Surrogate-model predictions

compound & space group & system & theory & remark & result \\
\hline
CdTe & F-43m & In migration by the interstitial mechanism, zinc-blende, charge +3 & surrogate r2SCAN & - & migration barrier 0.95 eV \\
wurtzite GaN & P63mc & 1NN complex of substitutional Si on the Ga site with the Nb_Ga substitutional defect & ML-estimated HSE06 & - & energy lowering upon pairing, Nb_Ga(+2) + Si_Ga(+1) → Nb_Ga–Si_Ga(+3) -0.84 eV \\
2H-MoS2 & P63/mmc & W replacing a Mo atom beside a Ca atom occupying a Mo site & ML-HSE06 & shallow levels aren't counted & position of the -1/-2 level above the VBM 0.59 eV \\
zinc-blende SiGe & - & Cd on Ge's site next to interstitial Co, an ordered alloy & ML-predicted HSE06 & - & association energy for Cd_Ge(0) + Co_i(+1) → Cd_Ge–Co_i(+1) 0.62 eV \\
TaC & Fm-3m & As on the Ta site paired with a Ta vacancy, rock-salt & ML-estimated r2SCAN & - & kinetic barrier to long-range diffusion 4.51 eV \\
beta-Ga2O3 & C2/m & complex of boron on the gallium site and interstitial oxygen & surrogate HSE06 & - & binding energy for B_Ga(0) + O_i(-2) → B_Ga–O_i(-2) 0.63 eV \\
zinc-blende ZnS & F-43m & Ag occupying one Zn site immediately neighbouring substitutional N on the S site & ML-HSE06 & - & binding energy for Ag_Zn(-1) + N_S(-1) → Ag_Zn–N_S(-2) -0.38 eV \\
monoclinic ZrO2 & P21/c & Mg replacing a Zr atom beside Ca substituting for Zr & ML-HSE06 & - & binding energy (attraction positive) for Ca_Zr(0) + Mg_Zr(0) → Ca_Zr–Mg_Zr(0) 0.97 eV \\